## In₂BiNpSe₄ in P2/m, no. 10
ML-r2SCAN+rVV10 results
hole DOS effective mass: 0.4 m0

## TiN(001)/SnO₂(101) interface
ML-r2SCAN+rVV10 results
remark: this method failed a lab check
contact angle: 74 deg

## Lu₂O(CN₂)₂ in C2/c, no. 15
ML-r2SCAN with spin–orbit coupling results
conduction band spin splitting parameter αc: 0.000 eV Å

## Rb₂GeTeS₂ in C2/m, no. 12
ML-r2SCAN+rVV10 and HSE06 results
below-gap reflectance: 0.11